| Formula | Symmetry | Theory | Result |
|---|---|---|---|
| ScZrCSe | P63mc | ML-r2SCAN | absorptive part of the interband relative permittivity at 1.25 eV 3.57 |
| FeSbN | Cm | ML-r2SCAN+rVV10 | luminous transmittance of a 10 nm thick film 30.8 % |